These calculated values have been blurred a little, so none is exact.

For reference, the approximate r²SCAN partition energy (inside Si0.75Ge0.25 less inside Si) for As in place of Ge or Si at the interface of Si0.75Ge0.25 on Si(001) (1.69×10¹⁴ per cm²) (remark: the alloy is an ordered stand-in) is -0.02 eV.
Density functional theory with approximate HSE06 puts the partition energy (inside In0.25Ga0.75As less inside GaAs) for tin sitting on gallium or indium sites where the In0.25Ga0.75As layer meets the underlying GaAs(001) (1.56×10¹⁴ per cm²) at -0.06 eV.
Our approximate HSE06 estimate of the partition energy (inside Ge less inside Si0.25Ge0.75) for the O interstitial at the interface between the Ge layer and the underlying Si0.25Ge0.75(001) (1.59×10¹⁴ per cm²) (remark: the alloy is an ordered stand-in) is 1.80 eV.
This section concerns the copper interstitial defect at the interface formed by Si0.75Ge0.25 on the (001) face of silicon (1.69×10¹⁴ per cm²) (remark: the alloy is an ordered stand-in), whose partition energy (inside Si0.75Ge0.25 less inside Si) in approximate r²SCAN is about 0.03 eV.
For the partition energy (inside In0.5Al0.5P less inside In0.5Ga0.5P) for germanium incorporated on aluminum, gallium or indium sites at the interface between In0.5Al0.5P and the In0.5Ga0.5P(001) substrate (1.55×10¹⁴ per cm²), the approximate HSE06 value is about -0.1 eV.
Approximate r²SCAN | the chlorine interstitial defect at the interface formed by Si0.75Ge0.25 on the (110) face of silicon (1.19×10¹⁴ per cm²) (remark: the alloy is an ordered stand-in) | partition energy (inside Si0.75Ge0.25 less inside Si) | about -0.1 eV
In the approximate r²SCAN description of the H interstitial at the interface between the Si layer and the underlying Si0.75Ge0.25(001) (1.66×10¹⁴ per cm²) (remark: the alloy is an ordered stand-in), the partition energy (inside Si less inside Si0.75Ge0.25) is about -0.11 eV.
Approximate HSE06 puts the partition energy (inside Ge less inside Si) for substitutional Se on Ge or Si sites at the Ge/Si(111) interface (1.95×10¹⁴ per cm²) at 0.23 eV.
Approximate HSE06 partition energy (inside In0.25Ga0.75N less inside GaN) for B in place of Ga or In at the interface of In0.25Ga0.75N on GaN(0001) (2.85×10¹⁴ per cm²): about -0.7 eV.
